Estimated by a model fitted to DFT

We ran ML-r2SCAN+rVV10 on YCo$_{5}$(10$\bar{1}$0) [P6/mmm] on top of BaF$_{2}$(111) [Fm$\bar{3}$m] (remark: this method failed a lab check: work of separation) and found that its work of interfacial separation is 0.83 J/m^2.

When YSe(100) [Fm$\bar{3}$m] on top of TiSi$_{2}$(021) [Cmcm] is calculated with ML-r2SCAN+rVV10, the work of interfacial separation is 1.71 J/m^2.

When Y$_{2}$BiO$_{2}$(001) [I4/mmm] on top of ThIr$_{5}$(10$\bar{1}$0) [P6/mmm] is calculated with ML-r2SCAN+rVV10, the work of interfacial separation is 3.67 J/m^2.

When a film of RbLaS2(0001) (R-3m) on Al4C3(0001) (R-3m) is calculated with ML-r2SCAN+rVV10, the work of interfacial separation is 0.22 J/m^2.